Output of a DFT surrogate for real and hypothetical materials (not first-principles results):

With ML-r2SCAN, we obtain for a ScMg/ZrO2 stack (remark: a learned potential made the glass) a work of separation W_sep without relaxation of 3.58 J m⁻².
Calculations on a Mo3V/SiO2 stack with ML-r2SCAN (remark: a learned potential made the glass) yield a work of separation W_sep without relaxation of 1.89 J m⁻².
Calculations on a crystalline WZr/ZrO2 stack with ML-r2SCAN (remark: a learned potential made the glass) yield a work of separation W_sep without relaxation of 4.07 J m⁻².
With ML-r2SCAN, we obtain for crystalline Zr3AlC4 on amorphous HfSiO4 with 4.5 O/nm² between them (remark: a learned potential made the glass) a work of separation W_sep without relaxation of 2.05 J m⁻².